Au (Fm-3m), dilute Ru solute by ML-r²SCAN -> heat of solution with respect to the pure elemental solute 1.4 eV